crystal; space group; functional; remark; highest zone-center phonon frequency [cm-1]
Ca₂PdSnO₆; P2₁/c, #14; ML-DFT (r2SCAN); without LO-TO splitting; 694
K₃BiAs₆S₁₂; R3m, #160; ML-r2SCAN+rVV10; without LO-TO splitting; 400
Zr₄O₆(OH)₄·H₂O; C2/c, #15; ML-HSEsol; without LO-TO splitting; 3775
CuV2O6; P-1; ML-r2SCAN+U; without LO-TO splitting; 966
Mg₃Mn₂Te₈; Cmce, #64; ML-r2SCAN+U; without LO-TO splitting; 254
LaNb4Al8; I4/mmm; ML-DFT (r2SCAN); without LO-TO splitting; 372
La₃NS₃; I-43m, #217; ML-DFT (r2SCAN); without LO-TO splitting; 436
CaZn₂CdO₄; Ibca, #73; ML-r2SCANh; without LO-TO splitting; 557
Sr₂(TeO₄)I₂; C2/c, #15; ML-DFT (r2SCAN); without LO-TO splitting; 805
Ag₂ZnSnTe₃S; Cm, #8; ML-r2SCAN+rVV10; without LO-TO splitting; 306
La₂Rh; Fm-3m, #225; ML-DFT (r2SCAN); without LO-TO splitting; 109
FeS₂Ge₆; P-1, #2; ML-r2SCAN+U; without LO-TO splitting; 346